Mg2MnAu8 (C2/m) | ML-DFT (r2SCAN) | E_form: -0.34 eV per atom
Al₀.₂₅In₀.₇₅P/Ga₀.₂₅Al₀.₇₅As heterostructure on a (001) AlAs₀.₇₅P₀.₂₅ substrate | ML-HSE06 + SOC (remark: this method failed a lab check) | conduction band offset of Al₀.₇₅Ga₀.₂₅As with respect to In₀.₇₅Al₀.₂₅P: 0.03 eV
amorphous Al₂O₃ covered by crystalline TaC, with 2 O/nm² at the interface | ML-DFT (r2SCAN) (remark: a learned potential made the glass) | unrelaxed work of separation: 3.17 J/m²
ordered Mg₀.₇₅Cd₀.₂₅Te (P4̄m2), Cd_Te center | ML-hybrid DFT (HSE06) (remark: further charges may be stable) | acceptor level (0/-) above E_v: 2.38 eV
V(AsO₄)F (Cm), (201̄) face, from the bulk band edges | ML-hybrid DFT (HSE06) | ionization potential: 9.42 eV
Zr₄₉Ni₄₆Bi₅ amorphous alloy | ML-DFT (r2SCAN) (remark: a learned potential made the glass) | per-atom formation energy: -0.29 eV per atom
Ag2GeO4 (Fddd) | ML-DFT (r2SCAN) | ion-clamped dielectric constant (r²SCAN): 8.8
ordered MgTe₀.₂₅Se₀.₇₅ (Pa3̄) | ML-DFT (r2SCAN) | ion-clamped dielectric constant (r²SCAN): 4.82
potassium dodecafluoro-closo-dodecaborate (C2/c) | ML-DFT (r2SCAN) | G: 6.3 GPa
CeCdV2O8 (I-4m2), (001) surface | ML-DFT (r2SCAN) | ionization potential: 7.81 eV
Li₄Y₃NpTe₈ (R3̄m), (101̄4) face | ML-r2SCAN+rVV10 | ionization potential: 4.62 eV
K2PdV2O7 (P-1) | ML-DFT (r2SCAN) | high-frequency dielectric constant: 3.63